Predictions of a model fitted to DFT (not calculations):

Within ML-r²SCAN, SmMn<sub>2</sub>Si<sub>2</sub> [I4/mmm] (remark: 4f moments left out) is found to have a highest spin moment in any atom-centred sphere of 3.29 μB.
Within ML-r²SCAN, Ba<sub>4</sub>LaTi<sub>5</sub>Cr<sub>5</sub>O<sub>24</sub> [Cmm2] is found to have a magnitude of the spin polarisation P at the Fermi energy of 72.5 %.